{"compound": "P-6m2 WC(10-10) on Imma MgB7(011)", "method": "ML-r²SCAN+rVV10 with HSE06 band edges", "remark": "this method failed a lab check", "electron barrier height [eV]": 0.90}
{"compound": "TiAl(110)/ZnSnSb2(110) stack", "method": "ML-r²SCAN+rVV10 with HSE06 band edges", "remark": "this method failed a lab check", "electron barrier height [eV]": 0.23}
{"compound": "Mo2GaC(0001)/ZnSe(110) stack", "method": "ML-r²SCAN+rVV10 with HSE06 band edges", "remark": "this method failed a lab check", "electron barrier height [eV]": 0.31}
{"compound": "Fm-3m Ag(110) on P42/mbc PdSe(001)", "method": "ML-r²SCAN+rVV10 with HSE06 band edges", "remark": "this method failed a lab check", "electron barrier height [eV]": 0.17}
{"compound": "Al(100)/Ag4SiO4(110) stack", "method": "ML-r²SCAN+rVV10 with HSE06 band edges", "remark": "this method failed a lab check", "electron barrier height [eV]": 0.40}
{"compound": "Pm-3n Nb3Sn(110) on Fd-3m Y2Ti2O7(110)", "method": "ML-r²SCAN+rVV10 with HSE06 band edges", "remark": "this method failed a lab check", "electron barrier height [eV]": 0.50}
{"compound": "YP(100)/BaMg2As2(10-11) stack, fit 2", "method": "ML-r²SCAN+rVV10 with HSE06 band edges", "remark": "this method failed a lab check", "electron barrier height [eV]": 1.00}
{"compound": "TiTc(111)/HfSe2(0001) stack", "method": "ML-r²SCAN+rVV10 with HSE06 band edges", "remark": "this method failed a lab check", "electron barrier height [eV]": 0.16}
{"compound": "TiSi2(010) (Cmcm)/Sr2Ge(001) stack", "method": "ML-r²SCAN+rVV10 with HSE06 band edges", "remark": "this method failed a lab check", "electron barrier height [eV]": 0.49}
{"compound": "Cmcm ZrSi2(010) on Pnma GaO2H(100)", "method": "ML-r²SCAN+rVV10 with HSE06 band edges", "remark": "this method failed a lab check", "electron barrier height [eV]": 0.62}
{"compound": "Pm-3m NiAl(111) on Fddd Ag2SeO4(111)", "method": "ML-r²SCAN+rVV10 with HSE06 band edges", "remark": "this method failed a lab check", "electron barrier height [eV]": 0.00}
{"compound": "P6/mmm YSi2(10-10) on Pca21 RuPS(010)", "method": "ML-r²SCAN+rVV10 with HSE06 band edges", "remark": "this method failed a lab check", "electron barrier height [eV]": 0.42}
{"compound": "MgAu(110)/cubic C(100) stack, fit 3", "method": "ML-r²SCAN+rVV10 with HSE06 band edges", "remark": "this method failed a lab check", "electron barrier height [eV]": 4.44}
{"compound": "ZrSiS(001)/CuGaTe2(110) stack", "method": "ML-r²SCAN+rVV10 with HSE06 band edges", "remark": "this method failed a lab check", "electron barrier height [eV]": 0.86}
{"compound": "Pm-3m MgAg(100) on Fm-3m LiI(100)", "method": "ML-r²SCAN+rVV10 with HSE06 band edges", "remark": "this method failed a lab check", "electron barrier height [eV]": 2.10}
{"compound": "Ti2O3(11-20)/AgGaS2(101) stack", "method": "ML-r²SCAN+rVV10 with HSE06 band edges", "remark": "this method failed a lab check", "electron barrier height [eV]": 0.51}
{"compound": "ScAl3(100)/RbF(100) stack, fit 2", "method": "ML-r²SCAN+rVV10 with HSE06 band edges", "remark": "this method failed a lab check", "electron barrier height [eV]": 0.80}
{"compound": "TiSi(001)/Na2S5(011) stack, fit 2", "method": "ML-r²SCAN+rVV10 with HSE06 band edges", "remark": "this method failed a lab check", "electron barrier height [eV]": 1.67}
{"compound": "Mo3Ge(111)/tetragonal BaTiO3(100) stack", "method": "ML-r²SCAN+rVV10 with HSE06 band edges", "remark": "this method failed a lab check", "electron barrier height [eV]": 0.22}
{"compound": "ScAl3(100)/AlGaAs2(100) [zincblende (110)] stack", "method": "ML-r²SCAN+rVV10 with HSE06 band edges", "remark": "this method failed a lab check", "electron barrier height [eV]": 0.86}
{"compound": "ZrTe2(0001)/tetragonal BaTiO3(100) stack", "method": "ML-r²SCAN+rVV10 with HSE06 band edges", "remark": "this method failed a lab check", "electron barrier height [eV]": 1.54}
{"compound": "Pm-3m TmAu(110) on Cm AlGa3N4(010) [wurtzite (11-20)]", "method": "ML-r²SCAN+rVV10 with HSE06 band edges", "remark": "this method failed a lab check; 4f levels left out", "electron barrier height [eV]": 1.45}
{"compound": "ScNi2(100)/Li2O(111) stack", "method": "ML-r²SCAN+rVV10 with HSE06 band edges", "remark": "this method failed a lab check", "electron barrier height [eV]": 2.51}
{"compound": "Mo(110)/GaP(100) stack", "method": "ML-r²SCAN+rVV10 with HSE06 band edges", "remark": "this method failed a lab check", "electron barrier height [eV]": 1.53}